Predictions of a model fitted to DFT for materials that may not exist.

According to ML-r2SCAN + SOC, rhombohedral CaZr$_4$(AsO$_4$)$_6$ (R$\bar{3}$) has a valence-band linear Rashba/Dresselhaus spin-splitting coefficient of 0.0000 eV Å. According to ML-r2SCAN + SOC, monoclinic SnGeO$_2$ (P2$_1$/m) has a valence-band linear Rashba/Dresselhaus spin-splitting coefficient of 0.0000 eV Å. At the ML-r2SCAN + SOC level, monoclinic NaSrInF$_4$ (P2$_1$/m) shows a valence-band linear Rashba/Dresselhaus spin-splitting coefficient of 0.0000 eV Å. According to ML-r2SCAN + SOC, monoclinic CeTiO$_4$ (P2/c) has a valence-band linear Rashba/Dresselhaus spin-splitting coefficient of 0.0000 eV Å. According to ML-r2SCAN + SOC, AgCaSeF (P4/nmm) has a valence-band linear Rashba/Dresselhaus spin-splitting coefficient of 0.0000 eV Å. At the ML-r2SCAN + SOC level, AgGaSeS (I212121) shows a valence-band linear Rashba/Dresselhaus spin-splitting coefficient of 0.2642 eV Å. At the ML-r2SCAN + SOC level, monoclinic LiPSeS$_2$ (C2/m) shows a valence-band linear Rashba/Dresselhaus spin-splitting coefficient of 0.0000 eV Å. At the ML-r2SCAN + SOC level, K15BiBr4Cl16 (I4/mmm) shows a valence-band linear Rashba/Dresselhaus spin-splitting coefficient of 0.0000 eV Å.